# ML estimates for known or invented materials (not first-principles results)

Ca2Mg5Si8S22F2 (C2/m, No. 12) | ML-r2SCAN | static εr: 7.9
scandium gallium hafnium oxide ScGaHfO5 (Cm, No. 8) | ML-r2SCAN | static εr: 14.1